formula & symmetry & case & theory & remark & result \\
\hline
aluminum fluoride & R-3c & Ti_Al & ML-r²SCAN with HSE06 band edges & further charges may be stable & transition level ε(0/-1) measured from the VBM 8.49 eV \\
Y2Sc9Al3Ru2Rh4 & P31m & - & ML-r2SCAN meta-GGA & - & shear modulus 38.9 GPa \\
Ti2N/GaAs(110) Schottky junction & - & - & ML-r²SCAN with HSE06 band edges & this method failed a lab check & Schottky barrier height for electrons 0.53 eV \\
ZnNiSnO(PO4)2 & Pnma & - & ML-r²SCAN+U & - & formation energy from the elements -2.12 eV/atom \\
Tl3CeY2S6 & C2/m & - & ML-r²SCAN+rVV10 & - & electron effective mass 3.1 mₑ \\
RbY3Zn3O8 & Pbcn & - & ML-GW (G0W0@r²SCAN) & - & estimated bandgap 4.97 eV \\
Ca2GaSbS5(101) surface & Pnma & - & ML-r²SCAN+rVV10 & - & VBM depth below vacuum 5.24 eV \\
La2NiPt4Sn3 & P-4m2 & - & ML-r2SCAN meta-GGA & - & incompressibility 120 GPa \\
Ca3Ga2N4 & C2/c & Ga_i, growth conditions giving the lowest defect formation energy & ML-r²SCAN with HSE06 band edges & further charges may be stable & formation energy with the Fermi level at midgap 4.26 eV \\
Cd14TiSe16 & P-421m & at 300 K & ML-r²SCAN+rVV10 & - & isotopically pure κph 2.21 W/m-K \\
α-V3S(110) grown on hexagonal Ti2AlC(0001) & - & - & ML-r²SCAN+rVV10 & this method failed a lab check & work per unit area to separate the interface into two free surfaces 3.75 J/m2 \\
Sr6AlInN(010) surface & Pm & - & ML-r2SCAN meta-GGA & - & surface energy γ 0.54 J/m2 \\